Rough figures, taken from calculations and perturbed at random.

For reference, the approximate r²SCAN energy of segregation from the germanium interior to the interface for In in place of Ge or Si at the interface of Ge on Si(110) (1.59×10¹⁴ per cm²) is about 0.0 eV.
The approximate HSE result for the segregation energy from bulk InP of a substitutional Te impurity (As or P site) at the In0.5Ga0.5As/InP(001) interface (at a coverage of 1.43 × 10¹⁴ atoms cm⁻²) is about -0.17 eV.
Going by approximate HSE, the energy of segregation from the germanium interior to the interface for Si_Ge at the GaAs/Ge(110) heterointerface (at a coverage of 1.46 × 10¹⁴ atoms cm⁻²) should be -0.13 eV.
The approximate r²SCAN result for the segregation energy from bulk GaAs of a substitutional In impurity (Al or Ga site) at the Al0.5Ga0.5As/GaAs(001) interface (at a coverage of 0.78 × 10¹⁴ atoms cm⁻²) is about 0.0 eV.
Note that the approximate r²SCAN segregation energy from bulk Si0.25Ge0.75 for Bi_Ge or Bi_Si at the Ge/Si0.25Ge0.75(001) heterointerface (at a coverage of 0.79 × 10¹⁴ atoms cm⁻²) (remark: the alloy is an ordered stand-in) is -0.05 eV.
